Surrogate-model predictions

[surrogate DFT-HSE06] wurtzite AlN (P6₃mc), Al-site Sn next to Al-site In: binding energy Eb (neutral pair from neutral constituents, positive means attraction) = 0.03 eV
[ML-DFT-HSE06] diamond-cubic Ge, substitutional Sb next to substitutional Pd: binding energy Eb (Pd_Ge⁰ + Sb_Ge⁺¹ -> (Pd_Ge–Sb_Ge)⁺¹, positive means attraction) = 0.27 eV
[ML-DFT-HSE06] alpha-Al₂O₃ (R-3c), O-site C next to Al-site Be: binding energy Eb (Be_Al⁻¹ + C_O⁺³ -> (Be_Al–C_O)⁺², positive means attraction) = 2.81 eV
[estimated DFT-HSE06] 3C-SiC (F-43m), Ge on Si's site next to a vacancy of Si: binding energy Eb (Ge_Si⁰ + V_Si⁺¹ -> (Ge_Si–V_Si)⁺¹, positive means attraction) = -0.03 eV
[ML-predicted DFT-HSE06] beta-Si₃N₄, Si-site Na next to Si-site La: binding energy Eb (Fermi level in the middle of the gap, positive means attraction) = -0.41 eV
[surrogate DFT-HSE06] tetragonal SrTiO₃, Ti-site Fe next to Ti-site As: binding energy Eb (neutral pair from neutral constituents, positive means attraction) = 2.35 eV
[ML-estimated DFT-HSE06] indium gallium zinc oxide InGaZnO₄ (P2/m), Zn-site Mg next to Ga-site Ca, compositionally ordered alloy: binding energy Eb (Ca_Ga⁺¹ + Mg_Zn⁰ -> (Ca_Ga–Mg_Zn)⁺¹, positive means attraction) = 0.04 eV
[surrogate DFT-HSE06] zircon-type HfSiO₄, Si-site P next to Si-site La: binding energy Eb (La_Si⁺² + P_Si⁺¹ -> (La_Si–P_Si)⁺³, positive means attraction) = -0.22 eV
[surrogate DFT-HSE06] beta-Ga₂O₃ (C2/m), Ga-site P next to Ga-site Hf: binding energy Eb (Fermi level in the middle of the gap, positive means attraction) = -0.54 eV
[ML-DFT-HSE06] wurtzite BeO (P6₃mc), Be-site Re next to Be-site Mg: binding energy Eb (Mg_Be⁻² + Re_Be⁻² -> (Mg_Be–Re_Be)⁻⁴, positive means attraction) = 0.13 eV
[surrogate DFT-HSE06] wurtzite GaN (P63mc), Mn on Ga's site next to Zn on Ga's site: binding energy Eb (Mn_Ga⁰ + Zn_Ga⁻¹ -> (Mn_Ga–Zn_Ga)⁻¹, positive means attraction) = 0.2 eV
[ML-predicted DFT-HSE06] fluorite CaF₂, F self-interstitial next to Ca-site B: binding energy Eb (Fermi level at the conduction band minimum, positive means attraction) = -0.04 eV
[estimated DFT-HSE06] B4 ZnO, Zn-site Ge next to Zn-site Ga: binding energy Eb (neutral pair from neutral constituents, positive means attraction) = -0.02 eV
[ML-predicted DFT-HSE06] A-La₂O₃, C at an interstitial site next to La-site Ca: binding energy Eb (neutral pair from neutral constituents, positive means attraction) = 2.83 eV
[ML-predicted DFT-HSE06] cuprite (Cu₂O), Cr at an interstitial site next to the O vacancy: binding energy Eb (V_O⁰ + Crᵢ⁰ -> (V_O–Crᵢ)⁰, positive means attraction) = 0.54 eV
[ML-DFT-HSE06] monoclinic ZrO2 (P21/c), P on O's site next to Sc on Zr's site: binding energy Eb (neutral pair from neutral constituents, positive means attraction) = 2.62 eV
[ML-DFT-HSE06] sinoite (Si₂N₂O), O vacancy next to N-site Se: binding energy Eb (Fermi level at the valence band maximum, positive means attraction) = -0.97 eV
[estimated DFT-HSE06] MgO (Fm-3m), B on Mg's site next to interstitial Fe: binding energy Eb (Fermi level at the valence band maximum, positive means attraction) = 0.16 eV
[surrogate DFT-HSE06] rutile SnO2 (P42/mnm), B on Sn's site next to N on O's site: binding energy Eb (B_Sn⁻¹ + N_O⁰ -> (B_Sn–N_O)⁻¹, positive means attraction) = 0.32 eV
[estimated DFT-HSE06] alpha-quartz SiO₂ (P3₂21), vanadium at an interstitial site next to Si-site Zr: binding energy Eb (Zr_Si⁰ + vanadiumᵢ⁻¹ -> (Zr_Si–vanadiumᵢ)⁻¹, positive means attraction) = 1.11 eV
[ML-estimated DFT-HSE06] 2H-MoS2 (P63/mmc), Ga on Mo's site next to interstitial K: binding energy Eb (Ga_Mo⁻³ + Kᵢ⁺¹ -> (Ga_Mo–Kᵢ)⁻², positive means attraction) = 1.36 eV
[surrogate DFT-HSE06] zinc-blende GaP (F-43m), Cd on Ga's site next to W on Ga's site: binding energy Eb (neutral pair from neutral constituents, positive means attraction) = 1.9 eV
[ML-predicted DFT-HSE06] α-SnO, Sn-site Sc next to Sn-site In: binding energy Eb (In_Sn⁻¹ + Sc_Sn⁻¹ -> (In_Sn–Sc_Sn)⁻², positive means attraction) = -0.21 eV
[ML-predicted DFT-HSE06] 2H-WSe₂, W-site Zr next to W-site Nb: binding energy Eb (Fermi level in the middle of the gap, positive means attraction) = -0.69 eV